## Cu3Ta2O8 in #2
ML-r2SCAN results
elastic shear modulus: 55 GPa

## ordered Mg0.5Cd0.5Se in #115, N_Se
ML-r²SCAN+rVV10 with HSE06 band edges results
remark: further charges may be stable
acceptor ionization energy (0/1-): 0.51 eV